Estimated by a model fitted to DFT

crystal  case  theory  binding energy (positive if they attract) (Fermi level at the conduction band's bottom) [eV]
monoclinic HfO2  Nb on Hf's site next to W on Hf's site  ML-estimated HSE06  -0.42